Values estimated by a neural network for possibly hypothetical materials:

Calculations on melt-quenched amorphous Hf0.62La0.38O0.525N0.857 with ML-r2SCAN with HSE06's shift (remark: a learned potential made the glass; this method failed a lab check) yield an estimated Tauc gap of 3.0 eV.
Calculations on melt-quenched amorphous 41.9ZrO2-19.8P2O5-38.3MgO (mol%) with ML-r2SCAN with HSE06's shift (remark: a learned potential made the glass; this method failed a lab check) yield an estimated Tauc gap of 5.6 eV.
With ML-r2SCAN with HSE06's shift, we obtain for melt-quenched amorphous 47.6TiO2-36SrO-5.8Nb2O5-10.6ZrO2 (mol%) (remark: a learned potential made the glass; this method failed a lab check) an estimated Tauc gap of 4.5 eV.
Calculations on melt-quenched amorphous 33.1In2O3-28.2Al2O3-38.7SnO2 (mol%) with ML-r2SCAN with HSE06's shift (remark: a learned potential made the glass; this method failed a lab check) yield an estimated Tauc gap of 2.8 eV.
With ML-r2SCAN with HSE06's shift, we obtain for melt-quenched amorphous Sr0.54Hf0.46O0.584N0.584 (remark: a learned potential made the glass; this method failed a lab check) an estimated Tauc gap of 3.0 eV.
Calculations on amorphous Te36Ba34Ge30 oxide with ML-r2SCAN with HSE06's shift (remark: a learned potential made the glass; this method failed a lab check) yield an estimated Tauc gap of 4.0 eV.
Calculations on melt-quenched amorphous Ge22Si8Te51B19 with ML-r2SCAN with HSE06's shift (remark: a learned potential made the glass; this method failed a lab check) yield an estimated Tauc gap of 0.8 eV.
Calculations on amorphous Si20S8Te72 with ML-r2SCAN with HSE06's shift (remark: a learned potential made the glass; this method failed a lab check) yield an estimated Tauc gap of 0.9 eV.
Calculations on melt-quenched amorphous 86Al2O3·14La2O3 with ML-r2SCAN with HSE06's shift (remark: a learned potential made the glass; this method failed a lab check) yield an estimated Tauc gap of 6.3 eV.
With ML-r2SCAN with HSE06's shift, we obtain for amorphous As87Al13 oxynitride with 62% N (remark: a learned potential made the glass; this method failed a lab check) an estimated Tauc gap of 3.2 eV.
Calculations on melt-quenched amorphous Zr0.47Mg0.37La0.16O0.62N0.62 with ML-r2SCAN with HSE06's shift (remark: a learned potential made the glass; this method failed a lab check) yield an estimated Tauc gap of 3.1 eV.
Calculations on melt-quenched amorphous 64.8HfO2-9.9Al2O3-15.4SiO2-9.9ZrO2 (mol%) with ML-r2SCAN with HSE06's shift (remark: a learned potential made the glass; this method failed a lab check) yield an estimated Tauc gap of 5.6 eV.
With ML-r2SCAN with HSE06's shift, we obtain for amorphous Ta45Si34Mg10Al11 oxide (remark: a learned potential made the glass; this method failed a lab check) an estimated Tauc gap of 5.0 eV.
Calculations on melt-quenched amorphous Ge15S54Te31 with ML-r2SCAN with HSE06's shift (remark: a learned potential made the glass; this method failed a lab check) yield an estimated Tauc gap of 1.1 eV.
With ML-r2SCAN with HSE06's shift, we obtain for melt-quenched amorphous 73.8SiO2-13.7B2O3-5.4Al2O3-7.1MgO (mol%) (remark: a learned potential made the glass; this method failed a lab check) an estimated Tauc gap of 7.4 eV.
Calculations on amorphous Al48Si42P10 oxide with ML-r2SCAN with HSE06's shift (remark: a learned potential made the glass; this method failed a lab check) yield an estimated Tauc gap of 6.5 eV.